According to an ML model of a dielectric-dependent hybrid + spin-orbit coupling, the junction between SrₓCa₁₋ₓSnO₃ (x = 0.5) and Ba₀.₅Sr₀.₅Zr₀.₂₅Ti₀.₇₅O₃, pseudomorphic on La₀.₅Y₀.₅ScO₃(001) (remark: this method failed a lab check) has a hole barrier from the first layer into the second of -0.82 eV.

At the ML-r2SCAN level, an amorphous SiO₂–HfO₂ dielectric stack incorporating a layer of La–Sc–O with cation fractions of 75% La and 25% Sc (remark: a learned potential made the glass; this method failed a lab check; the HfO2 is largely crystalline) shows a threshold shift of -0.540 V.

According to ML-r²SCAN+rVV10 with HSE06 band edges, Ia3̄ Sc₂O₃ (100)/Fddd Sc₂S₃ (001) has a valence offset (film less substrate) of -2.11 eV.

According to ML-r2SCAN, Ni₇Pt₇SeTeTl₂ (P4/nmm, tetragonal) has a resistivity at 300 K of 31.8 μΩ cm.

At the ML-r²SCAN with hybrid band edges level, a Be₀.₅Si₀.₅O₁.₂₉N₀.₁₄/4H-SiC gate stack (remark: a learned potential made the glass; this method failed a lab check) shows an electron barrier of 2.43 eV.

According to ML-r²SCAN with HSE06 band edges, Ti4P3 on InAlP2(001) (remark: this method failed a lab check) has an electron barrier of 1.09 eV.

According to ML-r²SCAN+rVV10 with HSE06 band edges, the Nb (110)/ML SnS contact (remark: this method failed a lab check) has an electron barrier of 0.94 eV.

At the ML-r2SCAN level, Rh as a dilute alloying solute in body-centered cubic Sr shows a heat of solution from its element of 0.13 eV.

According to ML-r²SCAN+rVV10, amorphous germanium zinc barium oxide (Ge₀.₉₅Zn₀.₀₂Ba₀.₀₃O₁.₉₅) (remark: a learned potential made the glass) has a formation energy of -1.74 eV/atom.

At the ML-r2SCAN level, BaMn3S4 (R-3m) shows a mean electron effective mass of 0.96 electron masses.

According to ML-HSE06 + spin-orbit coupling, the junction between In₀.₈₇₅Ga₀.₁₂₅As₀.₄₃₇₅P₀.₅₆₂₅ and In₀.₃₁₂₅Al₀.₆₂₅Ga₀.₀₆₂₅As₀.₅Sb₀.₅, pseudomorphic on In₀.₅Al₀.₅As₀.₃₇₅P₀.₆₂₅(001) (remark: this method failed a lab check) has an electron barrier from the first layer into the second of 0.68 eV.

According to ML-r²SCAN+rVV10 with HSE06 band edges, the Ag (100)/ML Sb₂Te₃ contact (remark: this method failed a lab check) has an electron barrier of -0.30 eV.